# Neural-network predictions for possibly hypothetical materials

C2CdO6Tl2 (R-3m, #166)
functional: ML-r²SCAN
directionally averaged lattice thermal conductivity κl at 300 K for a monoisotopic composition (Peierls–Boltzmann equation, r2SCAN): 0.88 W m⁻¹ K⁻¹

Be3Zn12Sn4Hg3Te22 (I-42m)
functional: ML-r2SCAN+rVV10
directionally averaged lattice thermal conductivity κl at 300 K for a monoisotopic composition (Peierls–Boltzmann equation, r2SCAN): 1.67 W m⁻¹ K⁻¹

FeS4W (P-6m2, #187), temperature: 300
functional: ML-r2SCAN+rVV10
directionally averaged lattice thermal conductivity κl at 300 K for a monoisotopic composition (Peierls–Boltzmann equation, r2SCAN): 71 W m⁻¹ K⁻¹

As4CsSr4Y (Pmc21, #26), at a temperature of 300 K
functional: ML-r2SCAN+rVV10
κ_lat without phonon-isotope scattering: 0.91 W m⁻¹ K⁻¹

BiLu2Ni3O13Pu (P-1, #2), at a temperature of 300 K
functional: ML-r2SCAN+U
κ_lat without phonon-isotope scattering: 3.10 W m⁻¹ K⁻¹

TiWO5 (P63/mmc), at 300 K
functional: ML-r2SCAN+U
κ_lat without phonon-isotope scattering: 4.1 W m⁻¹ K⁻¹

MnZnTeSe (R3m), at 300 K
functional: ML-r2SCAN+rVV10
κ_lat without phonon-isotope scattering: 10.3 W m⁻¹ K⁻¹

Tl2Se2S (Pmc21)
functional: ML-r²SCAN
directionally averaged lattice thermal conductivity κl at 300 K for a monoisotopic composition (Peierls–Boltzmann equation, r2SCAN): 0.36 W m⁻¹ K⁻¹

As2O6Pb (C2/c, #15), at a temperature of 300 K
functional: ML-r²SCAN
κ_lat without phonon-isotope scattering: 1.33 W m⁻¹ K⁻¹

CaMoO6Sr2 (C2/m, #12), at a temperature of 300 K
functional: ML-r²SCAN
κ_lat without phonon-isotope scattering: 2.01 W m⁻¹ K⁻¹

Li6Y5In3Cu6O24 (Pmmm), at 300 K
functional: ML-r²SCAN
κ_lat without phonon-isotope scattering: 4.3 W m⁻¹ K⁻¹

BiF6Rb2Tl (P21/c, #14), at a temperature of 300 K
functional: ML-r²SCAN
κ_lat without phonon-isotope scattering: 0.53 W m⁻¹ K⁻¹

ordered Al0.8In0.05Ga0.15As (Pna21, #33), at a temperature of 300 K
functional: ML-r²SCAN
κ_lat without phonon-isotope scattering: 31.3 W m⁻¹ K⁻¹

Li4MoO8SiZn (I4mm, #107), at a temperature of 300 K
functional: ML-r²SCAN
κ_lat without phonon-isotope scattering: 3.7 W m⁻¹ K⁻¹

Ag3S4V (P-43m, #215), at a temperature of 300 K
functional: ML-r2SCAN+rVV10
κ_lat without phonon-isotope scattering: 1.52 W m⁻¹ K⁻¹

Ga4MgPbSe8 (C2, #5), at a temperature of 300 K
functional: ML-r2SCAN+rVV10
κ_lat without phonon-isotope scattering: 0.91 W m⁻¹ K⁻¹

As4Ga2MgSn (I-42m, #121)
functional: ML-r2SCAN+rVV10
directionally averaged lattice thermal conductivity κl at 300 K for a monoisotopic composition (Peierls–Boltzmann equation, r2SCAN): 16.9 W m⁻¹ K⁻¹

La3NbTeO9 (P21/c), at 300 K
functional: ML-r²SCAN
κ_lat without phonon-isotope scattering: 1.67 W m⁻¹ K⁻¹

FeHf14O32Zr (P1, #1), at a temperature of 300 K
functional: ML-r²SCAN
κ_lat without phonon-isotope scattering: 5.0 W m⁻¹ K⁻¹

CsH6IrMn (P3m1, #156)
functional: ML-r2SCAN+rVV10
directionally averaged lattice thermal conductivity κl at 300 K for a monoisotopic composition (Peierls–Boltzmann equation, r2SCAN): 2.57 W m⁻¹ K⁻¹

O2RbSc (R-3m, #166)
functional: ML-r²SCAN
directionally averaged lattice thermal conductivity κl at 300 K for a monoisotopic composition (Peierls–Boltzmann equation, r2SCAN): 8.4 W m⁻¹ K⁻¹

AsCoTi (F-43m, #216)
functional: ML-r²SCAN
directionally averaged lattice thermal conductivity κl at 300 K for a monoisotopic composition (Peierls–Boltzmann equation, r2SCAN): 36 W m⁻¹ K⁻¹

GeN4Si2Zn4 (Pnma, #62), temperature: 300
functional: ML-r²SCAN
directionally averaged lattice thermal conductivity κl at 300 K for a monoisotopic composition (Peierls–Boltzmann equation, r2SCAN): 5.1 W m⁻¹ K⁻¹

WMoS8 (P1)
functional: ML-r²SCAN
directionally averaged lattice thermal conductivity κl at 300 K for a monoisotopic composition (Peierls–Boltzmann equation, r2SCAN): 7.6 W m⁻¹ K⁻¹

Ag2HgS4Si (Pc, #7)
functional: ML-r²SCAN
directionally averaged lattice thermal conductivity κl at 300 K for a monoisotopic composition (Peierls–Boltzmann equation, r2SCAN): 0.320 W m⁻¹ K⁻¹

KLaO2 (R-3m, #166)
functional: ML-r²SCAN
directionally averaged lattice thermal conductivity κl at 300 K for a monoisotopic composition (Peierls–Boltzmann equation, r2SCAN): 4.7 W m⁻¹ K⁻¹

SrPt4As6 (C2/c), at 300 K
functional: ML-r2SCAN+rVV10
κ_lat without phonon-isotope scattering: 10.0 W m⁻¹ K⁻¹

BaLa2O4 (Cmcm, #63), at a temperature of 300 K
functional: ML-r²SCAN
κ_lat without phonon-isotope scattering: 3.3 W m⁻¹ K⁻¹

AsCrS (Pca21, #29), at a temperature of 300 K
functional: ML-r²SCAN
κ_lat without phonon-isotope scattering: 20.7 W m⁻¹ K⁻¹

Hf2Li16N28Sc2W13 (P1, #1), temperature: 300
functional: ML-r²SCAN
directionally averaged lattice thermal conductivity κl at 300 K for a monoisotopic composition (Peierls–Boltzmann equation, r2SCAN): 24.9 W m⁻¹ K⁻¹

O8SnTi3 (Pm, #6), at a temperature of 300 K
functional: ML-r²SCAN
κ_lat without phonon-isotope scattering: 6.5 W m⁻¹ K⁻¹

MgO3Zn2 (Imm2, #44), temperature: 300
functional: ML-r²SCAN
directionally averaged lattice thermal conductivity κl at 300 K for a monoisotopic composition (Peierls–Boltzmann equation, r2SCAN): 38 W m⁻¹ K⁻¹